Source of all values: a machine-learned model estimating the named method's output, not calculations or measurements. Some random noise has been added.

Estimated work of separation (relaxed separated slabs minus the joined interface, per unit area, with the impurity on its preferred side) for the interface between CuAu(101) and 4H-type silicon carbide (10$\bar{1}$0) containing 4.0 nitrogen atoms per square nanometre (remark: not checked against measurements) (estimated r2SCAN meta-GGA): 1.2 J m⁻².
The estimated r2SCAN+rVV10 relaxed separation work for a layer of antimony(0001) on a substrate of V-terminated SrVO$_{3}$(001) with a sheet density of 9.8e14 oxygen atoms per cm² sandwiched between them (remark: this method has passed no lab check, and failed one on pairs that react) is about 1.61 J m⁻².
The table lists the estimated r2SCAN meta-GGA impurity-modified work of separation for the vanadium(110)/lanthanum indate (100) junction incorporating hydrogen at an areal density of 6.4 nm^-2 (remark: not checked against measurements) as 2.3 J m⁻².
Turning to the tantalum(110)/molybdenum mononitride (10$\bar{1}$0) stack with 12.4 atoms/nm² of silicon between the layers (remark: this method has passed no lab check, and failed one on pairs that react), the estimated r2SCAN+rVV10 relaxed adhesion energy (work per area to split the interface, minimized over which surface keeps the impurity) amounts to 2.49 J m⁻².
The estimated r2SCAN+rVV10 relaxed adhesion energy (work per area to split the interface, minimized over which surface keeps the impurity) for zinc oxide (10$\bar{1}$0) covered first with 13.9 atoms of titanium per square nanometre and then with antimony(0001) (remark: this method failed a lab check: a work of adhesion's change between two substrates) is 2.13 J m⁻².
The estimated r2SCAN meta-GGA value of the relaxed work of separation for lanthanum oxyorthosilicate ($\bar{1}$01) covered first with aluminum at 1.21 monolayer coverage and then with indium(101) (remark: not checked against measurements) is 0.97 J m⁻².
For a system consisting of niobium(110) bonded to Pb-terminated lead titanate (100) with oxygen at a dose of 4.6e14 cm^-2 in between (remark: not checked against measurements), the estimated r2SCAN meta-GGA work of separation is about 0.4 J m⁻².
Note that the estimated r2SCAN meta-GGA work of separation (relaxed separated slabs minus the joined interface, per unit area, with the impurity on its preferred side) for the tin(100)-on-hafnium carbide (001) interface carrying oxygen at 0.42 monolayer coverage (remark: not checked against measurements) is 1.1 J m⁻².
The estimated r2SCAN+rVV10 value of the film-substrate work of separation (including relaxation, with the impurity remaining on the surface where it is more stable) for titanium aluminide (101) on baddeleyite-type hafnium oxide ($\bar{1}$11) with a sheet density of 1.1e15 boron atoms per cm² between them (remark: this method failed a lab check: a work of adhesion's change between two substrates) is 1.8 J m⁻².
What does estimated r2SCAN+rVV10 give for the relaxed work of adhesion of the iron(110)/dinickel boride (101) stack with fluorine at a coverage of 1/3 ML between the layers (remark: this method has passed no lab check, and failed one on pairs that react)? about 1.9 J m⁻².
Property: work of separation (relaxed, with the impurity staying on whichever surface gives the lower energy); system: an interface holding hydrogen at a dose of 1.2e15 cm^-2 between copper(111) and tantalum(V) nitride (011) (remark: this method failed its lab check); estimated r2SCAN+rVV10 value: 0.94 J m⁻².
Question: For CuZn(110) deposited over a sheet density of 1.2e15 carbon atoms per cm² on cobalt monosilicide (110) (remark: not checked against measurements), what is the relaxed film-substrate work of separation in estimated r2SCAN meta-GGA? Answer: 1.4 J m⁻².
Turning to the iridium(001)/rutile-type titanium dioxide (100) stack with a sheet density of 6.2e14 boron atoms per cm² between the layers (remark: this method failed a lab check: a work of adhesion's change between two substrates), the estimated r2SCAN+rVV10 relaxed interfacial work of separation amounts to 1.4 J m⁻².
For barium sulfate (100) coated with ruthenium(0001), with chlorine at 5.8 atoms per nm² at the boundary (remark: not checked against measurements), the relaxed interfacial work of separation expected from estimated r2SCAN meta-GGA is 0.01 J m⁻².
For niobium(110) on Ta-terminated tungsten carbide-type tantalum nitride (0001) with 1.3e15 manganese atoms per square centimetre trapped beneath the film (remark: not checked against measurements), we find the estimated r2SCAN meta-GGA relaxed separation work (lower of the values for leaving the impurity on the film or on the substrate) to be 4.96 J m⁻².
The value we adopt for the estimated r2SCAN+rVV10 relaxed interfacial work of separation of a layer of indium(101) on a substrate of tantalum hemicarbide (0001) with sulfur at an areal density of 4.0 nm^-2 sandwiched between them (remark: this method has passed no lab check, and failed one on pairs that react) is 1.7 J m⁻².
Property: relaxed separation work (lower of the values for leaving the impurity on the film or on the substrate); system: a layer of copper(001) on a substrate of B-terminated titanium diboride (0001) with 12.6 atoms/nm² of silicon sandwiched between them (remark: this method has passed no lab check, and failed one on pairs that react); estimated r2SCAN+rVV10 value: 3.3 J m⁻².
